According to ML-r²SCAN, BaCaLa6Ta2Pt3O22 (space group C2/m, monoclinic) has a mean linear thermal expansion at 300 K of 8 ppm/K.
At the ML-r²SCAN level, intermetallic Ti9In10Co5 (space group I-4m2, tetragonal) shows a mean linear thermal expansion at 300 K of 11 ppm/K.